Machine-learning estimates, not calculations

Ta$_{3}$N$_{5}$(110)/ZnSnF$_{6}$(01$\bar{1}$2) interface
functional: estimated r2SCAN+rVV10
work of separation W$_{sep}$: 0.94 J/m²

cubic TaN(100)/In$_{2}$Ge$_{2}$O$_{7}$(111) interface
functional: estimated r2SCAN+rVV10
remark: this method failed a lab check: work of separation
work of separation W$_{sep}$: 2.17 J/m²

P213 CoSi(100) on P63/mmc Ru(10-10)
functional: estimated r2SCAN+rVV10
work of separation W$_{sep}$: 4.53 J/m²

Na$_{2}$O(110)/ZrGeTe$_{4}$(010) interface
functional: estimated r2SCAN+rVV10
work of separation W$_{sep}$: 0.55 J/m²

P213 CoSi(110) on I-42d ZnGeP2(110)
functional: estimated r2SCAN+rVV10
remark: this method failed a lab check: work of separation
work of separation W$_{sep}$: 1.65 J/m²

Cmmm BiTi8O7(010) on Pnma NdBO3(100)
functional: estimated r2SCAN+rVV10
remark: this method failed a lab check: work of separation
work of separation W$_{sep}$: 1.46 J/m²

AuSn(0001)/Ni$_{2}$Ge(001) interface
functional: estimated r2SCAN+rVV10
work of separation W$_{sep}$: 2.84 J/m²

Cmcm TiSi2(001) on Pnma Co2Si(100)
functional: estimated r2SCAN+rVV10
work of separation W$_{sep}$: 5.06 J/m²

Hf$_{3}$AlN(001)/V$_{8}$N(110) interface
functional: estimated r2SCAN+rVV10
work of separation W$_{sep}$: 4.1 J/m²

Ir$_{3}$Si(001)/cubic BN(100) interface
functional: estimated r2SCAN+rVV10
remark: this method failed a lab check: work of separation
work of separation W$_{sep}$: 4.12 J/m²

ScNbO$_{4}$(110)/Ba$_{3}$GeO(010) interface
functional: estimated r2SCAN+rVV10
work of separation W$_{sep}$: 1.45 J/m²

Pm-3n Nb3Au(100) on Pmc21 AlGaN2(100) [wurtzite (11-20)]
functional: estimated r2SCAN+rVV10
remark: this method failed a lab check: work of separation
work of separation W$_{sep}$: 3.38 J/m²

C2/m Pt3Si(11-1) on P4/nmm SrHCl(001)
functional: estimated r2SCAN+rVV10
remark: this method failed a lab check: work of separation
work of separation W$_{sep}$: 0.55 J/m²

Zr$_{5}$Ge$_{3}$(10$\bar{1}$0)/α-W(110) interface
functional: estimated r2SCAN+rVV10
work of separation W$_{sep}$: 4.89 J/m²

NdSe(100)/Li(100) interface
functional: estimated r2SCAN+rVV10
work of separation W$_{sep}$: 0.83 J/m²

TbTe(100)/W$_{5}$Si$_{3}$(100) interface
functional: estimated r2SCAN+rVV10
work of separation W$_{sep}$: 1.78 J/m²